Rough figures, taken from calculations and perturbed at random.

Turning to the Br interstitial at the interface between Ge and the Si(110) substrate (1.59×10¹⁴ cm⁻²) (remark: another sort of site lies lower), the approximate DFT (r2SCAN) impurity energy in bulk germanium relative to bulk silicon amounts to -0.14 eV.
System: Sn in place of Ge or Si at the interface of Si0.75Ge0.25 on Si(110) (1.19×10¹⁴ per cm²) (remark: the alloy is an ordered stand-in); functional: approximate hybrid DFT (HSE06); partition energy ΔE_part (Si₀.₇₅Ge₀.₂₅ − Si): -0.1 eV.
Entry for Si₀.₅Ge₀.₅ on Ge(001) with a substitutional S impurity (Ge or Si site) at the interface (1.55×10¹⁴ cm⁻²) (remark: the alloy is an ordered stand-in): approximate DFT (r2SCAN) partition energy ΔE_part (Si₀.₅Ge₀.₅ − Ge) = about -0.3 eV.
Turning to Ga- or In-site B at the In₀.₂₅Ga₀.₇₅As-on-GaAs(001) interface (1.56×10¹⁴ cm⁻²), the approximate hybrid DFT (HSE06) partition energy E_part (in In₀.₂₅Ga₀.₇₅As − in GaAs) amounts to about -0.06 eV.
The value we adopt for the approximate hybrid DFT (HSE06) partition energy ΔE_part (Si₀.₅Ge₀.₅ − Si) of indium occupying Ge or Si lattice sites at the interface of Si₀.₅Ge₀.₅ on (001)-oriented silicon (1.69×10¹⁴ cm⁻²) (remark: the alloy is an ordered stand-in) is -0.39 eV.
The approximate hybrid DFT (HSE06) partition energy E_part (in In₀.₅Ga₀.₅P − in GaAs) for Ga- or In-site Mg at the In₀.₅Ga₀.₅P-on-GaAs(001) interface (1.56×10¹⁴ cm⁻²) is about -0.03 eV.
Based on approximate hybrid DFT (HSE06), the partition energy E_part (in In₀.₅Al₀.₅As − in In₀.₅Ga₀.₅As) for the In₀.₅Al₀.₅As/In₀.₅Ga₀.₅As(001) heterojunction with an interfacial F interstitial (1.44×10¹⁴ cm⁻²) is estimated at -0.7 eV.
The approximate hybrid DFT (HSE06) result for the partition energy ΔE_part (Si₀.₅Ge₀.₅ − Ge) of Si₀.₅Ge₀.₅ on Ge(001) with a substitutional Bi impurity (Ge or Si site) at the interface (1.55×10¹⁴ cm⁻²) (remark: the alloy is an ordered stand-in) is -0.27 eV.
In approximate hybrid DFT (HSE06), the partition energy E_part (in AlN − in GaN) associated with the AlN/GaN(0001) heterojunction with an interfacial S_N defect (2.85×10¹⁴ cm⁻²) is 0.6 eV.
Approximate hybrid DFT (HSE06) puts the partition energy E_part (in In₀.₂₅Ga₀.₇₅As − in GaAs) for Ge in place of Ga or In at the interface of In0.25Ga0.75As on GaAs(001) (1.56×10¹⁴ per cm²) at 0.0 eV.
